Surrogate-model predictions

ML-predicted HSE06 run on c-Si, Bi_Si-Li_i pair finished: binding energy at E_F = the valence band's top = -0.36 eV
ML-HSE06 run on HfZrO4 in Pc, gallium replacing a hafnium atom paired with an extra, interstitial hydrogen atom, an ordered alloy finished: defect-pair binding energy for Ga_Hf(-1) + H_i(+1) → Ga_Hf–H_i(0) = 0.61 eV
ML-predicted HSE06 run on zinc-blende GaAs, Hf at a Ga site paired with S replacing an As atom finished: binding energy for Hf_Ga(+1) + S_As(+1) → Hf_Ga–S_As(+2) = -0.32 eV
ML-estimated HSE06 run on baddeleyite (ZrO2), first-neighbour pair formed by Sn on the Zr sublattice and As at a site normally held by O finished: complex binding energy for total charge +7 = 0.36 eV
ML-estimated HSE06 run on 4H-SiC, complex of a C atom occupying a Si site and substitutional Cl on the Si sublattice finished: binding energy for C_Si(0) + Cl_Si(-2) → C_Si–Cl_Si(-2) = 0.77 eV
estimated HSE06 run on zinc-blende SiGe in F-43m, Au_Ge-Cu_i pair, an ordered alloy finished: binding energy associated with Au_Ge(0) + Cu_i(+1) → Au_Ge–Cu_i(+1) = 0.55 eV
ML-predicted HSE06 run on cubic BN, S_N substitutional defect adjacent to the Ga_B substitutional defect finished: binding energy (positive if they attract) (Ga_B(-1) + S_N(+1) + e⁻ → Ga_B–S_N(-1)) = 1.3 eV
ML-estimated HSE06 run on tetragonal SrTiO3 in I4/mcm, nearest-neighbour configuration of As on the O sublattice and a vacancy left by a missing Ti atom finished: binding energy associated with As_O(+5) + v_Ti(-4) → As_O–v_Ti(+1) = 3.68 eV